The (101) surface of W2B in I4/m was studied in ML-r²SCAN, where its work function equals 4.38 eV.
the monoclinic La$_8$Ag$_2$Au(111) surface in C2/m was studied in ML-r2SCAN+rVV10, where its work function equals 2.92 eV.